Estimates from a network trained on simulations (not calculations).

Q: What does ML-r2SCAN+U shifted to the HSE06 gap give for RuGa₂FeO₆ (space group C2/c)?
A: The ideal PCE at 0.5 μm absorber thickness (direct transitions only) is 22 %.

Q: What does ML-hybrid DFT (HSE06) give for S on F's site in K2GeF6 (space group P-3m1) (remark: further charges may be stable)?
A: The transition level ε(+/0) measured down from the CBM is 5.2 eV.

Task: estimate the ML-r2SCAN+U result for ZnLi₂O₂ (space group Immm).
Answer: band strength A of the most intense IR absorption 693 km/mol

Q: What does ML-r2SCAN+rVV10 give for a neutral vacant Se site in Al₂CdSe₄ (space group I4̄)?
A: The M_tot(with vacancy) − M_tot(pristine) is 0.00 μ_B.

Q: What does ML-DFT (r2SCAN) give for Zn₂MoO₇Os (space group P2₁)?
A: The largest gap in the phonon spectrum is 152 cm^-1.

Q: What does ML-DFT (r2SCAN) give for Mg32Ag21Pt8Au3 (space group Pmm2)?
A: The Re(ε) at 633 nm is -16.

Q: What does ML-r2SCAN+U+rVV10 give for CdMnLu2Br6 (space group R-3)?
A: The energy separation to the next conduction band of the same spin is 0.3 eV.

Q: What does ML-r2SCANh give for Cu16MnMo7O32 (space group I222)?
A: The bandgap calculated with spin–orbit coupling (SOC) is 1.9 eV.